Predictions of a model fitted to DFT for possibly hypothetical materials (not calculations):

## Ba2TaSbN4 (Cmmm)
ML-r2SCAN meta-GGA results
m_e*: 0.48 m₀